These calculated values have been blurred a little, so none is exact

diamond (C), B_C-Be_C pair; approximate HSE06; binding energy of the -2 complex -0.99 eV
InGaZnO4 [P2/m], nearest-neighbor pair of Hf substituting for In and Al replacing a Zn atom, an ordered alloy; approximate HSE06; binding energy of the neutral pair 0.48 eV
diamond cubic Si [Fd-3m], S_Si-Si_i pair; approximate HSE06 (remark: S_Si–Si_i(0) has rearranged away from the named sites); binding energy (Fermi level at the valence band's top) 1.51 eV
4H-SiC [P63mc], Mg on Si's site next to vanadium (V, which isn't a vacancy) on Si's site; approximate HSE06 hybrid DFT; pair binding energy for neutral defects (> 0 is attractive) 0.86 eV